# Approximate values from a learned model

Compound; Method; Remark; Energy of formation from the elements [eV atom⁻¹]
39.7La₂O₃-13Ga₂O₃-24.4SiO₂-22.9WO₃ glass (mol%); ML-r2SCAN+rVV10; a learned potential made the glass; -3.15
56Ga₂O₃-37Ta₂O₅-7Nb₂O₅ glass (mol%); ML-r2SCAN+rVV10; a learned potential made the glass; -2.50
Si₁₇N₁₃H₇₀ glass (ρ = 2.088 g/cm³); ML-r2SCAN+rVV10; a learned potential made the glass; -0.27
40MgO-30GeO₂-30PbO glass (mol%); ML-r2SCAN+rVV10; a learned potential made the glass; -2.11